Estimates for ideal, clean interfaces

{"formula": "cubic InP(100)/cubic Cu₃TaSe₄(100)", "xc": "surrogate r²SCAN+rVV10", "interface separation energy [J m-2]": 0.9}
{"formula": "orthorhombic MgTi₂O₅(110)/orthorhombic GeAsSe(001)", "xc": "surrogate r²SCAN+rVV10", "interface separation energy [J m-2]": 0.4}
{"formula": "cubic La(111)/cubic ScPd₃(111)", "xc": "surrogate r²SCAN+rVV10", "interface separation energy [J m-2]": 3}
{"formula": "Sc(0001) on a C49-structured TiSi₂(111) substrate", "xc": "surrogate r²SCAN+rVV10", "remark": "this method has passed no lab check, and failed one on pairs that react", "work of interfacial separation per unit area [J m-2]": 3.4}
{"formula": "Pm-3m ScRh3(111) on Pbam Ca2SnO4(010)", "xc": "surrogate r²SCAN+rVV10", "remark": "this method failed a lab check: work of separation", "interface separation energy [J m-2]": 2.5}
{"formula": "β-PbF₂(111)/cubic CaSe(100)", "xc": "surrogate r²SCAN+rVV10", "interface separation energy [J m-2]": 0.7}
{"formula": "fcc Pd(110)/orthorhombic GeSe(100)", "xc": "surrogate r²SCAN+rVV10", "remark": "this method failed a lab check: work of separation", "interface separation energy [J m-2]": 2.6}
{"formula": "cubic LaH₂(110)/tetragonal Ba₂ZrO₄(001)", "xc": "surrogate r²SCAN+rVV10", "remark": "this method failed a lab check: work of separation", "interface separation energy [J m-2]": 0.7}
{"formula": "Cmcm TiSi2(010) on P-4m2 Ga2AsP(001) [zincblende (100)]", "xc": "surrogate r²SCAN+rVV10", "remark": "this method failed a lab check: work of separation", "interface separation energy [J m-2]": 2}
{"formula": "P63/mmc Cr2AlC(0001) on Im-3m Cr(100)", "xc": "surrogate r²SCAN+rVV10", "interface separation energy [J m-2]": 4.3}
{"formula": "fcc Co(111)/cubic CsPbBr₃(100)", "xc": "surrogate r²SCAN+rVV10", "remark": "this method failed a lab check: work of separation", "interface separation energy [J m-2]": 1.1}
{"formula": "P4/mbm V3B2(110) on Pm-3m Sc3InN(100)", "xc": "surrogate r²SCAN+rVV10", "interface separation energy [J m-2]": 3.3}
{"formula": "rhombohedral Ni₃Se₂(10-11)/tetragonal Mo₃B₂(110)", "xc": "surrogate r²SCAN+rVV10", "interface separation energy [J m-2]": 2.9}
{"formula": "cubic Ir(100)/tetragonal CaO₂(001)", "xc": "surrogate r²SCAN+rVV10", "remark": "this method failed a lab check: work of separation", "interface separation energy [J m-2]": 3.4}
{"formula": "monoclinic MgV₂O₆(001)/orthorhombic Ca₂Ge(001)", "xc": "surrogate r²SCAN+rVV10", "interface separation energy [J m-2]": 1.6}
{"formula": "cubic LaH₂(111)/trigonal CaMg₂Bi₂(0001)", "xc": "surrogate r²SCAN+rVV10", "remark": "this method failed a lab check: work of separation", "interface separation energy [J m-2]": 1}
{"formula": "cubic ScPd₃(111)/orthorhombic PdF₄(100)", "xc": "surrogate r²SCAN+rVV10", "remark": "this method failed a lab check: work of separation", "interface separation energy [J m-2]": 4.2}
{"formula": "rock-salt ThSe(100)/L-Mg₂NF(001)", "xc": "surrogate r²SCAN+rVV10", "remark": "this method failed a lab check: work of separation", "interface separation energy [J m-2]": 1.5}
{"formula": "MAX-phase Ti₂AlN(0001)/body-centered tetragonal In(101)", "xc": "surrogate r²SCAN+rVV10", "interface separation energy [J m-2]": 3.1}
{"formula": "α-Ga(001)/cubic HfRu(111)", "xc": "surrogate r²SCAN+rVV10", "interface separation energy [J m-2]": 4}
{"formula": "orthorhombic PdSi(111)/orthorhombic AlInN₂(010) [wurtzite (10-10)]", "xc": "surrogate r²SCAN+rVV10", "remark": "this method failed a lab check: work of separation", "interface separation energy [J m-2]": 2.6}
{"formula": "La(111) on a Ti-terminated Ti₂AlN(0001) substrate", "xc": "surrogate r²SCAN+rVV10", "remark": "this method has passed no lab check, and failed one on pairs that react", "work of interfacial separation per unit area [J m-2]": 2.9}
{"formula": "P-1 HfZrO4(001) [baddeleyite (001)] on Fm-3m RbI(110)", "xc": "surrogate r²SCAN+rVV10", "interface separation energy [J m-2]": 0.4}
{"formula": "hexagonal Mg(0001)/tetragonal NbP(103)", "xc": "surrogate r²SCAN+rVV10", "interface separation energy [J m-2]": 1.8}